Crystal	Symmetry	System	Functional	Remark	Result
cubic Co-Rh-Ga compound CoRh6Ga	I-43d	-	ML-DFT-r2SCAN	-	bulk modulus 243 GPa
K2MgCa2Ge2H10	P-1	(10-1) surface	ML-DFT-r2SCAN	-	ionization energy 3.36 eV
hexagonal Nb2NAs	P63/mmc	(0001) surface	ML-DFT-r2SCAN	-	adsorption energy of H2O by r2SCAN -0.90 eV
Ti3Au/AlGaN2(000-1) interface	-	-	ML-r2SCAN with HSE06 band edges	this method failed a lab check	electron barrier 1.42 eV
InAs1−xSbx (x = 0.0625)/HgxCd1−xSe (x = 0.6875) heterojunction, strained to ZnTe (001)	-	-	ML-HSE06 + spin-orbit coupling	this method failed a lab check	hole barrier from the first layer into the second 0.32 eV
orthorhombic Ta-W-Mo compound TaW3Mo4	Immm	-	ML-DFT-r2SCAN	-	formation energy -0.07 eV per atom
Cmcm Pd3S(001) on C2/m Sc2Si2O7(110)	-	-	ML-r2SCAN+rVV10 with HSE06 band edges	this method failed a lab check	electron barrier 2.35 eV
amorphous Sb54Ta46 oxide	-	-	ML-DFT-r2SCAN	a learned potential made the glass	formation energy -2.25 eV/atom
La2Co3CuAs4	P-4m2	-	ML-DFT-r2SCAN	-	bulk modulus 116 GPa
Rb3CaCe2S6	C2/m	-	ML-r2SCAN+rVV10	-	plasma frequency 0.27 eV
La7ZrSr4N16	P-1	-	ML-r2SCAN, quasi-harmonic to first order	-	mean linear thermal expansion at 300 K by r2SCAN 11.3 10⁻⁶/K
tetragonal Pa2SiB2	I4/mmm	-	ML-DFT-PBEsol	-	estimated band gap 0.00 eV
monoclinic AlBN2	Pm	-	ML-DFT-r2SCAN	-	estimated band gap 2.47 eV
ZnHg4Te3S2	Pmc21	-	ML-r2SCAN+rVV10	-	formation energy -0.24 eV per atom
tetragonal barium selenide BaSe3	P-421m	point defect As_Se	ML-r2SCAN+rVV10 with HSE06 band edges	further charges may be stable	transition level above valence band (0/-1) 0.93 eV
Rh(111) on CdF2(110) (fluorite structure)	-	-	ML-r2SCAN+rVV10 with HSE06 band edges	-	electron barrier 1.06 eV
orthorhombic Mg-Cu-In compound Mg2CuIn2	Ibam	interchange of one Mg atom and one In atom, charge: 0	ML-DFT-r2SCAN	-	energy to exchange two nearby atoms 0.53 eV
MgGeN2	R-3m	V on Ge's site, in the growth that favours it most	ML-r2SCAN with HSE06 band edges	further charges may be stable	formation energy with Fermi level in mid gap 1.00 eV
Ti2Co2Zn	P4/mbm	-	ML-DFT-r2SCAN	-	plasma frequency 2.81 eV
solid solution of gallium in iridium at a temperature of 750 K	-	-	ML-DFT-r2SCAN	-	free energy of segregation to grain boundaries -0.41 eV
InxAl1−xAs (x = 0.875)/GaSb heterojunction, strained to In0.875Al0.125As (001)	-	-	ML-HSE06 + spin-orbit coupling	this method failed a lab check	hole barrier from the first layer into the second -0.72 eV
monolayer PbI2 on Os(10-10)	-	-	ML-r2SCAN+rVV10 with HSE06 band edges	this method failed a lab check	electron barrier 0.22 eV
monolayer BiOCl on TiSe2	-	-	ML-r2SCAN+rVV10	-	unrelaxed work of separation 0.22 J/m²
NaTiF5	C2/c	-	ML-DFT-r2SCAN	-	static dielectric constant 8.4
triclinic Tl4CsBrO6	P-1	-	ML-r2SCAN+U	-	bulk modulus 44.9 GPa
solid solution of oxygen in aluminum at a temperature of 800 K	-	-	ML-DFT-r2SCAN	-	free energy of segregation to grain boundaries -0.30 eV
InxGa1−xAs (x = 0.8125)/In0.5625Ga0.4375As0.8125P0.1875 heterojunction, strained to InP (001)	-	-	ML-HSE06 + spin-orbit coupling	this method failed a lab check	hole barrier from the first layer into the second 0.14 eV
orthorhombic thallium gold sulfide Tl2Au4S3	Pmmn	(001) surface	ML-DFT-r2SCAN	-	ionization energy 4.78 eV
monoclinic Ni10Te24PdRh	C2/m	-	ML-r2SCAN+rVV10	-	plasma frequency 3.01 eV
Ti/4H-SiC(000-1) interface	-	-	ML-r2SCAN with HSE06 band edges	this method failed a lab check	electron barrier 0.65 eV
tetragonal Cu-Pd compound CuPd3	I4/mmm	-	ML-DFT-PBEsol	-	formation energy -0.05 eV per atom
tetragonal AcAlSeCl4	I-4	-	ML-r2SCAN+rVV10	without LO-TO splitting	highest zone-center phonon 468 cm⁻¹